Surrogate-model predictions

orthorhombic strontium pyrotantalate (010) covered by inverse perovskite Ti3AlN(110) by ML-estimated r2SCAN+rVV10 (remark: this method failed a lab check: work of separation) → work of separation 2.8 J/m²
CrSi2-type tantalum digermanide (10-10) covered by cubic FeNi3(100) by ML-estimated r2SCAN+rVV10 → work of separation 3.9 J/m²
MgCu2-type ScNi2(111) covered by hexagonal AuSn(0001) by ML-estimated r2SCAN+rVV10 → work of separation 3.1 J/m²
B2 NdCd(110) covered by monoclinic Cu6Sn5(110) by ML-estimated r2SCAN+rVV10 → work of separation 2.1 J/m²
orthorhombic germanium monosulfide (001) covered by cubic YZn(110) by ML-estimated r2SCAN+rVV10 (remark: this method failed a lab check: work of separation) → work of separation 1.7 J/m²
cubic iron monosilicide (110) covered by cubic strontium oxide (100) by ML-estimated r2SCAN+rVV10 → work of separation 1.1 J/m²
P6/mmm LaGa2(0001) on Pm-3m ScRh3(100) by ML-estimated r2SCAN+rVV10 → work of separation 3.9 J/m²
P63/mmc TiSe(10-10) on I4/mcm Pt3Ge(101) by ML-estimated r2SCAN+rVV10 → work of separation 2.1 J/m²
hexagonal Nb2AlC(0001) covered by hexagonal lanthanum(0001) by ML-estimated r2SCAN+rVV10 → work of separation 3.1 J/m²
cubic magnesium stannide (110) covered by marcasite-type nickel diantimonide (101) by ML-estimated r2SCAN+rVV10 (remark: this method failed a lab check: work of separation) → work of separation 1.1 J/m²
titanium dioxide (101) [I41/amd] covered by tetragonal Hf3Ge2(110) by ML-estimated r2SCAN+rVV10 (remark: this method failed a lab check: work of separation) → work of separation 2.5 J/m²
tetragonal Zr2Ni(110) covered by body-centered cubic molybdenum(111) by ML-estimated r2SCAN+rVV10 → work of separation 4.1 J/m²
orthorhombic dinickel silicide (100) covered by tetragonal Hf3Si2(100) by ML-estimated r2SCAN+rVV10 → work of separation 5 J/m²
rock-salt niobium nitride (100) covered by tetragonal CoPt(100) by ML-estimated r2SCAN+rVV10 → work of separation 3 J/m²
cubic TiIr3(100) covered by cubic ZrRh3(100) by ML-estimated r2SCAN+rVV10 → work of separation 6.7 J/m²
Cmcm CrB(111) on Fm-3m LuS(100) by ML-estimated r2SCAN+rVV10 → work of separation 2.4 J/m²